Machine-learning estimates, not calculations

Formula  Symmetry  System  Theory  Remark  Result
β-gallium(III) oxide  -  (Be_i + Te_O) complex  ML-predicted HSE06  -  association energy (> 0 is attractive) for Te_O^+4 + Be_i^+2 → (Te_O-Be_i)^+6 -1.62 eV
baddeleyite-type hafnia  -  (Na_i + Ca_Hf) complex  ML-predicted HSE06  -  association energy (> 0 is attractive) for neutral pair from neutral constituents 4.49 eV
aluminum oxide (Al2O3)  C2/m  vacancy-assisted diffusion of substitutional P on O sites, θ-phase, charge state +1  ML-r²SCAN  -  migration barrier 2.81 eV
beta-silicon nitride  -  (V_N + Hf_Si) complex  surrogate HSE06  shallow levels aren't counted  ε(0/-1) − Ev 2.75 eV
4H-silicon carbide  -  (F_i + V_C) complex  estimated HSE06  -  association energy (> 0 is attractive) for V_C^+2 + F_i^+1 → (V_C-F_i)^+3 1.88 eV
α-quartz germania  -  (Ta_Ge + Se_O) complex  ML-predicted HSE06  -  association energy (> 0 is attractive) for Se_O^0 + Ta_Ge^+1 → (Se_O-Ta_Ge)^+1 -0.05 eV
HfZrO4  Pc  Al on Zr's site next to a vacancy of Hf, an ordered alloy  estimated HSE06  shallow levels aren't counted  Ec − ε(-1/-3) 3.69 eV